Estimated by a model fitted to DFT

ML-predicted r2SCAN run on ZrO2 (P42/nmc), interstitial As diffusion, tetragonal, charge +5 finished: migration barrier = 2.66 eV
ML-r2SCAN run on TaC (Fm-3m), Zn_C with a neighbouring V_C, rock-salt finished: activation energy for migration = 4.08 eV
ML-estimated HSE06 run on monoclinic HfO2, Mn-on-Hf substitution as a nearest neighbour of the N-on-O substitution finished: binding energy (positive if they attract) (Mn_Hf(-3) + N_O(-1) → Mn_Hf–N_O(-4)) = -0.92 eV
estimated HSE06 run on tetragonal SrTiO3 (I4/mcm), Fe replacing a Ti atom next to a vacant Sr site finished: fixed-charge binding energy (q = -1) = 0.07 eV
estimated HSE06 run on Al2O3 (R-3c), Cl migration by the interstitial mechanism, corundum, charge +3 finished: migration energy = 2.68 eV
ML-HSE06 run on La2O3, Pd interstitial in the 0 charge state, hexagonal finished: activation energy for migration = 0.69 eV
surrogate HSE06 run on 2H-MoS2, nearest-neighbour configuration of substitutional O on the S site and the Mn_Mo substitutional defect finished: binding energy (positive if they attract) (Mn_Mo(0) + O_S(0) → Mn_Mo–O_S(0)) = 0.09 eV
ML-predicted HSE06 run on 4H-SiC, Cl at a Si site paired with a Cu_i interstitial finished: binding energy of the +4 complex = -1.1 eV